Predictions of a model fitted to DFT for known or invented materials (not calculations).

orthorhombic Nb3V4Zn2Cu3Mo3 (Cmm2, orthorhombic); ML-DFT (r2SCAN); electronic density of states at the Fermi level N(EF) 0.72 per eV per atom